1. orthorhombic K$_2$ZrO$_3$ (Pnma), neutral O-site vacancy (V$_\text{O}$), O-rich chemical potentials: ML-r2SCAN meta-GGA formation energy 6.25 eV